Machine-learning estimates

CoThCl6 in R-3 by ML-r2SCAN+U and HSE06 => optical permittivity ε_opt 3.25
In(001)/ML WS2 contact by ML-r2SCAN+rVV10 => unrelaxed work of adhesion 0.38 J m-2
Cs3Sn3Bi2S in C2221 by ML-r²SCAN => estimated bandgap 0.51 eV
Li3HoP2 in P-3m1, Ho vacancy by ML-HSE (remark: further charges may be stable; 4f levels left out) => (-/0) level relative to the valence band maximum 0.00 eV